| Formula | Theory | Result |
|---|---|---|
| R-3m Ba3Nb2O8(0001) on P-3m1 Ge2As2Te5(0001) | ML-r²SCAN+rVV10 with HSE06 band edges | ΔEv (Ba3Nb2O8 relative to Ge2As2Te5) -1.27 eV |
| Fm-3m BaS(100) on R-3 ZnPdF6(01-12) | ML-r²SCAN+rVV10 with HSE06 band edges | ΔEv (BaS relative to ZnPdF6) 3.09 eV |